Values estimated by a neural network for materials that may not exist (not simulated directly).

Q: What does ML-HSE06 + spin-orbit coupling give for the MgSeTe (75% Te)–CdMgTe (87.5% Cd) heterointerface, coherently strained to (001)-oriented Zn0.375Cd0.625Se (remark: this method failed a lab check)?
A: The hole barrier from the first layer into the second is -0.80 eV.

Task: estimate the ML-DFT-r2SCAN result for Na3LiMo3H4IrO12 (P21/m, monoclinic).
Answer: shear modulus 27.5 GPa

Q: What does an ML model of a dielectric-dependent hybrid + spin-orbit coupling give for the β-(Al0.75Ga0.25)2O3–β-AlIn0.25Ga0.75O3 heterointerface, coherently strained to (010)-oriented β-Al0.25In0.25Ga1.5O3 (remark: this method failed a lab check)?
A: The hole barrier from the first layer into the second is -0.04 eV.

Task: estimate the ML-r²SCAN+rVV10 with HSE06 band edges result for F substituting for S in BaPb5S6 (C2/m, monoclinic) (remark: further charges may be stable).
Answer: transition level above valence band (+1/0) 1.40 eV

Q: What does ML-r²SCAN with hybrid band edges give for amorphous Y0.9Si0.1O1.33N0.15 on InGaAs2 (remark: a learned potential made the glass; this method failed a lab check)?
A: The electron barrier is 2.59 eV.

Task: estimate the ML-DFT-r2SCAN result for Sr3Ni4Ir2 (C2/m, monoclinic).
Answer: plasma frequency 2.53 eV

Q: What does ML-DFT-r2SCAN give for amorphous SiO2/HfO2 with an oxide layer of 75% Ga and 25% C (remark: a learned potential made the glass; this method failed a lab check; the HfO2 is largely crystalline)?
A: The threshold shift is 0.055 V.

Q: What does ML-r²SCAN+rVV10 give for Zn(0001) on NaF(001) (rock salt structure) (remark: this method failed a lab check)?
A: The work of separation is 0.31 J/m².

Q: What does ML-DFT-r2SCAN give for a film of crystalline Cr3Os on HfO2, with 7 interfacial O atoms per nm² (remark: a learned potential made the glass)?
A: The unrelaxed work of separation is 2.45 J/m².

Task: estimate the ML-r²SCAN+rVV10 result for NiS(02-21) (R3m) on BN(110) (F-43m) (remark: this method failed a lab check).
Answer: work of separation 0.58 J/m²

Task: estimate the ML-DFT-r2SCAN result for CaCr4P2 (P42/mnm).
Answer: plasma frequency 1.84 eV

Task: estimate the ML-DFT-r2SCAN result for a dilute Bi impurity in titanium (P63/mmc, hexagonal).
Answer: heat of solution from its element -0.36 eV

Q: What does ML-DFT-r2SCAN give for Ca2Ge3P3 (I4/mmm, tetragonal)?
A: The plasma frequency is 3.55 eV.

Q: What does ML-DFT-PBEsol give for Mn2Cl (P4/nmm, tetragonal)?
A: The phonon-limited resistivity at 300 K is 72 μΩ cm.

Task: estimate the ML-DFT-HSE06 result for AgNi2F6 (P42/mnm, tetragonal).
Answer: predicted band gap 1.95 eV

Task: estimate the ML-r²SCAN with HSE06 band edges result for O vacancy in C7H8N2O8 (P-1) (in the growth that favours it most) (remark: further charges may be stable).
Answer: formation energy with Fermi level in mid gap 0.72 eV